Learned estimates of DFT results.

According to ML-r²SCAN+U+rVV10, Mn4Tl4VIn5Br6Cl14 in P-1 has an effective mass of holes of 6 m0.

At the ML-r²SCAN+rVV10 level, BaGdCuSeS2 in No. 63 shows an effective mass of holes of 1.0 m0.

At the ML-r²SCAN, without spin-orbit coupling, averaged at 300 K, over all directions level, LiCdB4As5 in No. 146 shows a direction-averaged hole mass of 0.4 m0.

According to ML-DFT-r2SCAN, Sr2Pb2HoCu3O8 in No. 14 has an effective mass of holes of 0.7 m0.

According to ML-DFT-r2SCAN, BaLuS2F in No. 2 has an effective mass of holes of 1.1 m0.

At the ML-r²SCAN+U+rVV10 level, KLiMoBr6 in P-31c shows an effective mass of holes of 4 m0.

According to ML-r²SCAN+rVV10, KTl2BrF2 in P21/m has an effective mass of holes of 1.6 m0.

At the ML-r²SCAN+rVV10 level, TcSb3O2F18 in No. 2 shows an effective mass of holes of 37 m0.

According to ML-r²SCAN+U+rVV10, NaTlSrCl6 in No. 149 has an effective mass of holes of 6 m0.

At the ML-r²SCAN+rVV10 level, Ba2ZnBr6 in No. 14 shows an effective mass of holes of 4 m0.

At the ML-DFT-r2SCAN level, SrAl2TiO6 in No. 15 shows an effective mass of holes of 4 m0.

At the ML-r²SCAN+rVV10 level, YGa3Se4 in P63mc shows an effective mass of holes of 0.4 m0.

According to ML-DFT-r2SCAN, CdGa2Ag2Hg3Se8 in No. 12 has an effective mass of holes of 0.7 m0.

According to ML-DFT-r2SCAN, Li3TaS4 in No. 31 has an effective mass of holes of 2.2 m0.

At the ML-r²SCAN+rVV10 level, C11H20Cl2CaN2 in No. 9 shows an effective mass of holes of 11 m0.

According to ML-r²SCAN+U+rVV10, NiInAlBr6 in P-1 has an effective mass of holes of 2.0 m0.

According to ML-DFT-r2SCAN, ScGeBO5 in No. 2 has an effective mass of holes of 3.2 m0.

At the ML-DFT-r2SCAN level, CsTbP4O12 in No. 4 shows an effective mass of holes of 17 m0.

According to ML-DFT-r2SCAN, Li2CeMgS4 in No. 5 has an effective mass of holes of 1.6 m0.

At the ML-DFT-r2SCAN level, Cs3(TeO3)I in No. 216 shows an effective mass of holes of 11 m0.

At the ML-DFT-r2SCAN level, Ba(NO2)2·H2O in No. 170 shows an effective mass of holes of 12 m0.

According to ML-r²SCAN+rVV10, Ba2Gd2MgGeS8 in No. 43 has an effective mass of holes of 2.1 m0.

According to ML-r²SCAN+rVV10, C16H13NAs3S in P-1 has an effective mass of holes of 6 m0.

According to ML-r²SCAN+rVV10, CaGa2Si2O8 in No. 2 has an effective mass of holes of 9 m0.